Surrogate-model predictions

ML-estimated r2SCAN+rVV10 predicts that TmAu (110)/BaAgP (10$\bar{1}$0) (remark: this method failed a lab check: work of separation) has a work of interfacial separation of 1.31 J m⁻².
ML-estimated r2SCAN+rVV10 gives Cmcm Y3Ge4(001) on R-3m Ba3Nb2O8(0001) (remark: this method failed a lab check: work of separation) a work of interfacial separation of 1.09 J m⁻².